Surrogate-model predictions

ML-estimated r²SCAN+rVV10 gives TaSb₂(101̄) grown on Nb₅Te₄(110) a work of separation W_sep of 0.73 J m-2.
ML-estimated r²SCAN+rVV10 predicts that Ga(111) grown on Rb₂P₃(111) (remark: this method failed a lab check: work of separation) has a work of separation W_sep of 0.84 J m-2.
ML-estimated r²SCAN+rVV10 predicts that Ni₃S₂(213̄1) grown on bcc W(111) has a work of separation W_sep of 3.59 J m-2.
ML-estimated r²SCAN+rVV10 predicts that P6/mmm TaB2(10-12) on P63/mmc Os(10-10) has a work of separation W_sep of 4.77 J m-2.
ML-estimated r²SCAN+rVV10 predicts that ZrTe₂(0001) grown on TaTe₄(100) has a work of separation W_sep of 0.27 J m-2.
ML-estimated r²SCAN+rVV10 gives HfRu(110) grown on Nb₂B₃(010) a work of separation W_sep of 4.45 J m-2.
ML-estimated r²SCAN+rVV10 gives ScNi₂(111) grown on tetragonal MoO₂(101) a work of separation W_sep of 3.57 J m-2.
ML-estimated r²SCAN+rVV10 predicts that P21/c La2SiO5(100) on Cmc21 Sr2Nb2O7(010) has a work of separation W_sep of 0.86 J m-2.
ML-estimated r²SCAN+rVV10 gives P63/mmc TaS2(0001) on Pm-3m NbIr3(111) a work of separation W_sep of 2.45 J m-2.
ML-estimated r²SCAN+rVV10 gives R-3m Bi(0001) on F-43m CdSe(111)A (remark: this method failed a lab check: work of separation) a work of separation W_sep of 0.39 J m-2.
ML-estimated r²SCAN+rVV10 predicts that Rh(111) grown on NbB₂(112̄0) has a work of separation W_sep of 4.92 J m-2.
ML-estimated r²SCAN+rVV10 predicts that TbZn(110) grown on LiTl(100) has a work of separation W_sep of 1.62 J m-2.